Estimates for ideal, clean interfaces

## I4/mmm TaNi2(001) on P63/mcm Nb5N6(0001)
ML-estimated r2SCAN+rVV10 results
work of separation per unit area: 2.4 J m⁻²

## Ba(110) on B-ended TaB2(0001) (aluminium diboride structure)
ML-estimated r2SCAN+rVV10 results
remark: this method has passed no lab check, and failed one on pairs that react
interface separation energy: 2.6 J m⁻²

## tetragonal Ir$_3$Si(101) on top of trigonal Nd$_2$O$_2$S(0001)
ML-estimated r2SCAN+rVV10 results
remark: this method failed a lab check: work of separation
work of separation per unit area: 1.6 J m⁻²

## cubic Sc$_3$InN(110) on top of cubic PrH$_2$(110)
ML-estimated r2SCAN+rVV10 results
work of separation per unit area: 1.4 J m⁻²

## Fm-3m Al(110) on R32 Ni3S2(10-11)
ML-estimated r2SCAN+rVV10 results
work of separation per unit area: 1.8 J m⁻²

## cubic Pt(111) on top of cubic BaNbO$_3$(111)
ML-estimated r2SCAN+rVV10 results
work of separation per unit area: 4.3 J m⁻²

## tetragonal AlGaAs$_2$(001) [zincblende (100)] on top of orthorhombic LaAsTe(001)
ML-estimated r2SCAN+rVV10 results
work of separation per unit area: 0.8 J m⁻²

## TaN(10$\bar{1}$1) (P$\bar{6}$m2) on top of W(110) (Im$\bar{3}$m)
ML-estimated r2SCAN+rVV10 results
work of separation per unit area: 4.8 J m⁻²

## orthorhombic ScSi(111) on top of rhombohedral PtCoO$_2$(01$\bar{1}$2)
ML-estimated r2SCAN+rVV10 results
work of separation per unit area: 3 J m⁻²

## P4/mmm NbIr(100) on R-3m NaErS2(0001)
ML-estimated r2SCAN+rVV10 results
remark: this method failed a lab check: work of separation
work of separation per unit area: 1.4 J m⁻²

## La(111) on LiF(110) (rock salt structure)
ML-estimated r2SCAN+rVV10 results
remark: this method failed a lab check: a work of adhesion's change between two substrates
interface separation energy: 0.7 J m⁻²

## cubic TaN(100) on top of tetragonal Mo$_2$N(101)
ML-estimated r2SCAN+rVV10 results
work of separation per unit area: 3.9 J m⁻²